# Surrogate-model predictions for known or invented materials (not first-principles results)

## Nb4N3 [R3m]
ML-r²SCAN results
rms Fermi velocity: 3.29 ×10⁵ m/s

## ordered Sr0.5Ca0.5O2 [P-1]
ML-r²SCAN results
bulk over shear modulus: 2.00